Within ML-r2SCAN meta-GGA, Ta₀.₅₂Ge₀.₂₇Bi₀.₂₁O₂.₁₅₅ glass (remark: a learned potential made the glass) is found to have a static dielectric constant ε0 of 17.

the LiYF₄(112) (scheelite type)/La(111) interface was studied in ML-r2SCAN+rVV10 with HSE06 band edges, where its Schottky barrier to the conduction band equals 2.6 eV.

Within ML-HSE06+SOC, an Al₀.₈₁₂₅Ga₀.₁₈₇₅As/GaAs₀.₇₅Sb₀.₂₅ heterostructure grown on Al₀.₉₃₇₅Ga₀.₀₆₂₅Sb(001) (remark: this method failed a lab check) is found to have a conduction band offset ΔEc (positive if lower in Al₀.₈₁₂₅Ga₀.₁₈₇₅As) of -0.5 eV.

Within ML-r2SCAN meta-GGA, Ba₅BiGe₂ [I4/mcm, no. 140] is found to have a ΔHf of -0.8 eV per atom.

Within ML-r2SCAN+rVV10, NaO₄SnY [Pnma, no. 62] is found to have a CBM effective mass of 0.4 m_e.

Within ML-HSE06+SOC, an In₀.₁₈₇₅Al₀.₅Ga₀.₃₁₂₅N/In₀.₁₂₅Al₀.₈₇₅N heterostructure grown on AlN(0001) (remark: this method failed a lab check) is found to have a conduction band offset ΔEc (positive if lower in In₀.₁₈₇₅Al₀.₅Ga₀.₃₁₂₅N) of 0.6 eV.

Within an ML model of a dielectric-dependent hybrid+SOC, a KNbO₃/CaHf₀.₅Sn₀.₅O₃ heterostructure grown on KNbO₃(001) (remark: this method failed a lab check) is found to have a conduction band offset ΔEc (positive if lower in KNbO₃) of 3.2 eV.

The (120) surface of Ba(IO3)2 [Pbcn] was studied in ML-r2SCAN+rVV10, where its IP equals 6.6 eV.

Within ML-r2SCAN+rVV10 with HSE06 band edges, the C(001) (diamond structure)/CuPd(110) interface is found to have a Schottky barrier to the conduction band of 4.5 eV.

Within ML-r2SCAN+rVV10, monolayer MoSi₂N₄/Re(10-10) is found to have an unrelaxed work of adhesion of 0.5 J m⁻².

Within ML-r2SCAN meta-GGA, the a-HfO₂/ZnRe₃ interface, interfacial oxygen 4.5 nm⁻² (remark: a learned potential made the glass; this method failed a lab check) is found to have an EWF of 4.6 eV.

Within ML-r2SCAN+rVV10 with HSE06 band edges, I41/amd CaCrO4(100) on F-43m ScNiSb(100), fit 3 is found to have a valence band offset ΔEv (positive if lower in ScNiSb) of -3.6 eV.

F₉Mg₂PbRb₃ [P-3m1, no. 164] was studied in ML-r2SCAN+rVV10, where its modulus of elasticity in shear equals 36 GPa.

Within ML-r2SCAN meta-GGA, the (111) face of lanthanum scandate [C2/c, no. 15] is found to have an IP of 5.8 eV.

Within ML-r2SCAN+rVV10, Ga2CuS3 [P-1] is found to have an effective mass (holes) of 1.2 m_e.

Within ML-r2SCAN meta-GGA, S₃SbY [Pnma, no. 62] is found to have an effective mass (holes) of 1.2 m_e.